formula & method & remark & work per unit area to separate the interface into two free surfaces [J/m²] \\
\hline
face-centered cubic Au(111) on tetragonal ZnGeP$_2$(110) & ML-r²SCAN+rVV10 & this method failed a lab check & 1.5 \\
R3m InSe(0001) on I-4 ZnAl2Te4(100) & ML-r²SCAN+rVV10 & this method failed a lab check & 0.1 \\
cubic BaF$_2$(110) on cubic BP(110) & ML-r²SCAN+rVV10 & this method failed a lab check & 0.2 \\
tetragonal MoO$_2$(100) on D8m W$_5$Si$_3$(110) & ML-r²SCAN+rVV10 & this method failed a lab check & 2.5 \\